TlYSe2 in R-3m was studied in ML-r2SCAN, where its isotopically pure average lattice thermal conductivity at 300 K (r2SCAN, BTE) equals 1.53 W/(m K).

Within ML-r2SCAN, triclinic BaS<sub>2</sub>O<sub>7</sub> in P-1, #2 (for T = 300 K) is found to have a κ<sub>lat</sub> without phonon-isotope scattering of 0.68 W/(m K).

Ba2Ac2Nd2MgBeS10 in C2/m was studied in ML-r2SCAN, where its isotopically pure average lattice thermal conductivity at 300 K (r2SCAN, BTE) equals 1.18 W/(m K).

Within ML-r2SCAN+rVV10, monoclinic CdBe<sub>2</sub>Se<sub>3</sub> in Cc, #9 is found to have an isotopically pure average lattice thermal conductivity at 300 K (r2SCAN, BTE) of 9.1 W/(m K).

Within ML-r2SCAN, cubic PbBa<sub>6</sub>O<sub>8</sub> in Fm-3m, #225 is found to have an isotopically pure average lattice thermal conductivity at 300 K (r2SCAN, BTE) of 1.89 W/(m K).

Within ML-r2SCAN, orthorhombic FrLi<sub>3</sub>Cl<sub>4</sub> in Cmcm, #63 is found to have an isotopically pure average lattice thermal conductivity at 300 K (r2SCAN, BTE) of 1.00 W/(m K).

Within ML-r2SCAN+rVV10, monoclinic Ca<sub>2</sub>InGeN in P2<sub>1</sub>/m, #11 is found to have an isotopically pure average lattice thermal conductivity at 300 K (r2SCAN, BTE) of 2.89 W/(m K).

Within ML-r2SCAN+rVV10, monoclinic Y<sub>2</sub>GeTe<sub>4</sub> in C2/m, #12 (for T = 300 K) is found to have a κ<sub>lat</sub> without phonon-isotope scattering of 0.86 W/(m K).